Compound & Space group & Case & Functional & Remark & Result \\
\hline
AgCuGaAlTe$_{4}$ & I$\bar{4}$ & interstitial phosphorus & an ML model of the study of a defect (r2SCAN, against HSE06's band edges) & further charges may be stable & defect formation enthalpy at mid-gap E$_{F}$ under the growth conditions most favourable to the defect 2.39 eV \\
copper indium sulfide & Pna2$_{1}$ & magnesium incorporated on the indium sublattice & an ML model of the study of a defect (r2SCAN+rVV10, against HSE06's band edges) & further charges may be stable & defect formation enthalpy at mid-gap E$_{F}$ under the growth conditions most favourable to the defect 0.28 eV \\
CdBe$_{2}$S$_{3}$ & Fdd2 & cadmium interstitial, under the most favorable growth conditions for the defect & ML-r2SCAN with HSE06 band edges & further charges may be stable & defect formation energy at mid-gap 3.62 eV \\
BiSiBO$_{5}$ & P3$_{1}$ & strontium incorporated on the bismuth sublattice & an ML model of the study of a defect (r2SCAN, against HSE06's band edges, with one trapped carrier's self-interaction removed) & further charges may be stable & defect formation enthalpy at mid-gap E$_{F}$ under the growth conditions most favourable to the defect -0.18 eV \\
Al$_{4}$GeO$_{8}$ & C2/m & interstitial hydrogen & an ML model of the study of a defect (r2SCAN, against HSE06's band edges) & further charges may be stable & defect formation enthalpy at mid-gap E$_{F}$ under the growth conditions most favourable to the defect 0.84 eV \\
ordered Mg$_{0.75}$Zn$_{0.25}$O & Pmmm & fluorine incorporated on the oxygen sublattice, under the most favorable growth conditions for the defect & ML-r2SCAN with HSE06 band edges & further charges may be stable & defect formation energy at mid-gap 0.41 eV \\
tantalum pentoxide & Cm & interstitial hydrogen, under the most favorable growth conditions for the defect & ML-r2SCAN with HSE06 band edges & further charges may be stable & defect formation energy at mid-gap 0.11 eV \\
Mg$_{3}$ZnIn$_{8}$S$_{16}$ & Pm & antisite zinc on the magnesium sublattice, under the most favorable growth conditions for the defect & ML-r2SCAN+rVV10 with HSE06 band edges & further charges may be stable & defect formation energy at mid-gap -0.04 eV \\
ordered Mg$_{0.75}$Hg$_{0.25}$S & P$\bar{4}$3m & oxygen incorporated on the sulfur sublattice & an ML model of the study of a defect (r2SCAN, against HSE06's band edges) & further charges may be stable & defect formation enthalpy at mid-gap E$_{F}$ under the growth conditions most favourable to the defect 1.43 eV \\
Fr2BeSe2 & C2/m & Fr vacancy, in the growth that favours it most & ML-r2SCAN with HSE06 band edges & further charges may be stable & defect formation energy at mid-gap 0.33 eV \\
Bi2Ti2O7 & C2/m & interstitial H, in the growth that favours it most & ML-r2SCAN with HSE06 band edges & further charges may be stable & defect formation energy at mid-gap 0.30 eV \\
BaYSbTe & R3m & carbon incorporated on the antimony sublattice, under the most favorable growth conditions for the defect & ML-r2SCAN+rVV10 with HSE06 band edges & further charges may be stable & defect formation energy at mid-gap 1.95 eV \\